ML estimates (not calculations)

Calculations on Ce2Ge2O7 (#19) with ML-r2SCAN+U shifted to the HSE06 gap yield an onset of direct absorption at 10 per μm of 6.66 eV.

Calculations on LaRuRhSi2 (#119) with ML-DFT-r2SCAN yield a universal anisotropy index of 0.54.

Calculations on RbK2Ag3P2 (#166) with ML-r2SCAN with spin–orbit coupling yield a valence spin splitting coefficient α of 0.0000 eV Å.

Calculations on Mg4Zn4CoAgPd (#164) with ML-DFT-r2SCAN yield a permittivity at 633 nm (ε2) of 22.6.

With ML-DFT-r2SCAN, we obtain for Hf7Sb2As2 (Imm2) a cohesive energy of 5.79 eV/atom.

With ML-r2SCAN with spin–orbit coupling, we obtain for C8H16HgN6S2 (C2/c) a conduction spin splitting of 0.0 meV.

With ML-DFT-r2SCAN, we obtain for ThCdAsN (#129) a cohesive energy of 4.88 eV/atom.

With ML-r2SCAN shifted to the HSE06 gap, we obtain for Sr10Ca5WMo4O30 (C2/c) an estimated onset above band gap of 0.304 eV.

Calculations on substitutional tungsten on the gallium site (WGa) in ordered Ga0.75In0.25As (#8) (in the growth that favours it most) with ML-r2SCAN with HSE06 band edges (remark: further charges may be stable) yield a formation energy with Fermi level at valence band top (charge +1) of 2.03 eV.

Calculations on Hf2Sc2TePd7Au2 (#65) with ML-DFT-r2SCAN yield a states at Fermi level with spin-orbit coupling of 0.336 per eV per atom.

With ML-DFT-r2SCAN, we obtain for Ce3CoNi7Sn9 (#6) an absorption of a small sphere in water (400 to 700 nm) of 16.0 μm²/μm³.

With ML-r2SCAN+rVV10, we obtain for Ca2Ga (#186) a reflectance (dip in reflectance) of 49.2 %.

With ML-DFT-r2SCAN, we obtain for AlV4FeRu4 (#47) a daylight through a 10 nm film of 10.8 %.

Calculations on FeRuZn (#129) with ML-DFT-r2SCAN yield a formation energy with spin-orbit coupling of -0.03 eV/atom.

With ML-DFT-r2SCAN, we obtain for BaPdAl3 (Cmcm) an interband ε2 (3 eV) of 11.6.

Calculations on SrAl3Fe2SiC3 (#38) with ML-DFT-r2SCAN yield a states at the Fermi level of 0.184 per eV per atom.